# Predictions of a model fitted to DFT

Calculations on Ru on O's site in MgZr2O5 (Pbcn) (in the growth that favours it most) with ML-r2SCAN with HSE06 band edges (remark: further charges may be stable) yield a formation energy at the VBM for charge state 0 of 3.32 eV. With ML-r2SCAN+rVV10 with HSE06 band edges, we obtain for antimony on the magnesium site (Sb_{Mg}) in MgAgSbTe₃ (P2₁/m) (in the growth that favours it most) (remark: further charges may be stable) a formation energy at the VBM for charge state 0 of 0.55 eV. With ML-r2SCAN with HSE06 band edges, we obtain for S vacancy in SrPd2S4 (P21/m) (in the growth that favours it most) (remark: further charges may be stable) a formation energy at the VBM for charge state 0 of 0.53 eV. Calculations on cadmium at the magnesium position (Cd_{Mg}) in BaMgF₄ (Cmc2₁) (in the growth that favours it most) with ML-r2SCAN with HSE06 band edges (remark: further charges may be stable) yield a formation energy at the VBM for charge state 0 of 0.18 eV. With ML-r2SCAN with HSE06 band edges, we obtain for an interstitial hydrogen atom (Hᵢ) in MgSiP₂ (Pna2₁) (in the growth that favours it most) (remark: further charges may be stable) a formation energy at the VBM for charge state 0 of 2.26 eV. Calculations on a copper vacancy (V_{Cu}) in Cu₂InAlTe₄ (I4̄2m) (in the growth that favours it most) with ML-r2SCAN+rVV10 with HSE06 band edges (remark: further charges may be stable) yield a formation energy at the VBM for charge state 0 of 0.42 eV. Calculations on Sr on O's site in Li3Nb12O31 (Pm) (in the growth that favours it most) with ML-r2SCAN with HSE06 band edges (remark: further charges may be stable) yield a formation energy at the VBM for charge state 0 of 3.16 eV. With ML-r2SCAN with HSE06 band edges, we obtain for H on O's site in Cu2MoO4 (P-1) (in the growth that favours it most) (remark: further charges may be stable) a formation energy at the VBM for charge state 0 of 1.86 eV. Calculations on carbon at the bismuth position (C_{Bi}) in BiNaPdSe₃ (P2₁2₁2₁) (in the growth that favours it most) with ML-r2SCAN with HSE06 band edges (remark: further charges may be stable) yield a formation energy at the VBM for charge state 0 of 3.36 eV. Calculations on Sb on Sn's site in Ag2CdSnSe2S2 (Fmm2) (in the growth that favours it most) with ML-r2SCAN+rVV10 with HSE06 band edges (remark: further charges may be stable) yield a formation energy at the VBM for charge state 0 of 0.91 eV. Calculations on germanium at the tin position (Ge_{Sn}) in SrSn₃ (C2/m) (in the growth that favours it most) with ML-r2SCAN with HSE06 band edges (remark: further charges may be stable) yield a formation energy at the VBM for charge state 0 of 0.13 eV. Calculations on thulium at the indium position (Tm_{In}) in CuInS₂ (P4̄m2) (in the growth that favours it most) with ML-r2SCAN with HSE06 band edges (remark: further charges may be stable) yield a formation energy at the VBM for charge state 0 of 0.89 eV.